Machine-learning estimates, not calculations

[ML-predicted r²SCAN+rVV10] MAX-phase V2GaC(0001) deposited on orthorhombic BeSiN2(010) (remark: this method failed a lab check: work of separation): work of separation = 3.39 J m-2
[ML-predicted r²SCAN+rVV10] cubic Ta3Al2C(110) deposited on cubic LaCd(110): work of separation = 2.81 J m-2
[ML-predicted r²SCAN+rVV10] Pm-3m LaCd(100) on Fm-3m Rh(110): work of separation = 4.68 J m-2
[ML-predicted r²SCAN+rVV10] fcc Pb(100) deposited on cubic BaS(100) (remark: this method failed a lab check: work of separation): work of separation = 0.44 J m-2
[ML-predicted r²SCAN+rVV10] hexagonal AlN(10-10) deposited on cubic BeSe(100): work of separation = 1.83 J m-2
[ML-predicted r²SCAN+rVV10] hexagonal Hf5Ge3(0001) deposited on rhombohedral CdCl2(0001) (remark: this method failed a lab check: work of separation): work of separation = 0.93 J m-2
[ML-predicted r²SCAN+rVV10] rock-salt GdSb(100) deposited on rhombohedral Ga2O3(10-11) (remark: this method failed a lab check: work of separation): work of separation = 2.03 J m-2
[ML-predicted r²SCAN+rVV10] L12 Ni3Si(100) deposited on tetragonal BiOCl(001) (remark: this method failed a lab check: work of separation): work of separation = 0.94 J m-2
[ML-predicted r²SCAN+rVV10] rhombohedral PdCoO2(0001) deposited on cubic KCl(110) (remark: this method failed a lab check: work of separation): work of separation = 0.89 J m-2
[ML-predicted r²SCAN+rVV10] 1T'-MoTe2(001) deposited on monoclinic ZrO2(11-1) (remark: this method failed a lab check: work of separation): work of separation = 0.46 J m-2
[ML-predicted r²SCAN+rVV10] Pnma YFeO3(100) on Fm-3m CeO2(110): work of separation = 1.65 J m-2
[ML-predicted r²SCAN+rVV10] perovskite NdRhO3(001) deposited on hexagonal SrP(10-10): work of separation = 2.37 J m-2
[ML-predicted r²SCAN+rVV10] Cmcm VB(010) on P213 RuSi(100) (remark: this method failed a lab check: work of separation): work of separation = 4.78 J m-2
[ML-predicted r²SCAN+rVV10] hexagonal FeSn(0001) deposited on rhombohedral MgTiO3(0001) (remark: this method failed a lab check: work of separation): work of separation = 0.7 J m-2
[ML-predicted r²SCAN+rVV10] Pm-3m TmAu(110) on P-3m1 BaMg2Sb2(10-11) (remark: this method failed a lab check: work of separation): work of separation = 1.13 J m-2
[ML-predicted r²SCAN+rVV10] ZrSi2-type HfGe2(010) deposited on tetragonal RbAlF4(001) (remark: this method failed a lab check: work of separation): work of separation = 0.22 J m-2
[ML-predicted r²SCAN+rVV10] P4/mmm TaRu(101) on Pnma PbCl2(100) (remark: this method failed a lab check: work of separation): work of separation = 1.41 J m-2
[ML-predicted r²SCAN+rVV10] cubic CaSe(100) deposited on rhombohedral RbPrSe2(10-11): work of separation = 0.31 J m-2
[ML-predicted r²SCAN+rVV10] rhombohedral Ni3Se2(11-20) deposited on tetragonal FePd(101): work of separation = 2.99 J m-2
[ML-predicted r²SCAN+rVV10] I41/a CaMoO4(001) on P42/nmc ZrO2(001): work of separation = 1.68 J m-2
[ML-predicted r²SCAN+rVV10] Pmmn CuTe(001) on P63mc AlN(0001)A (remark: this method failed a lab check: work of separation): work of separation = 0.26 J m-2
[ML-predicted r²SCAN+rVV10] cubic Li3Sb(110) deposited on SiO2(001) (P41212): work of separation = 2.1 J m-2
[ML-predicted r²SCAN+rVV10] Cmcm Pd3Te2(110) on I4/mmm Tb2O2Te(101) (remark: this method failed a lab check: work of separation): work of separation = 1.13 J m-2
[ML-predicted r²SCAN+rVV10] I-42d AgInS2(101) on F-43m LiAlSi(110): work of separation = 1.23 J m-2
[ML-predicted r²SCAN+rVV10] tetragonal Y2Ge2O7(001) deposited on rock-salt NaH(100): work of separation = 0.89 J m-2
[ML-predicted r²SCAN+rVV10] tetragonal TiGa3(101) deposited on rhombohedral Sb2TeSe2(0001) (remark: this method failed a lab check: work of separation): work of separation = 0.86 J m-2
[ML-predicted r²SCAN+rVV10] cubic Li2Te(110) deposited on cubic ZnS(110): work of separation = 0.42 J m-2
[ML-predicted r²SCAN+rVV10] LaScO3(001)/NiAl(110) interface (remark: this method failed a lab check: a work of adhesion's change between two substrates): work of separation = 1.49 J m-2
[ML-predicted r²SCAN+rVV10] cubic Mg3NF3(100) deposited on PbFCl-type NdOCl(001): work of separation = 0.54 J m-2
[ML-predicted r²SCAN+rVV10] P21/m HfSe3(10-1) on P-31m SrSb2O6(10-11): work of separation = 0.55 J m-2
[ML-predicted r²SCAN+rVV10] Ag(111) on SiO2(110) (rutile structure) (remark: this method failed a lab check: a work of adhesion's change between two substrates): work of separation = 0.74 J m-2
[ML-predicted r²SCAN+rVV10] P63/mmc Nd(0001) on Pm-3m HoRh(111): work of separation = 2.88 J m-2